Calculated results with some random noise added

monoclinic HfO2 (P21/c), Si at a site normally held by Hf as a nearest neighbour of the Ta-on-Hf substitution / approximate HSE06 / energy of the 0/-1 transition above the valence band top 4.85 eV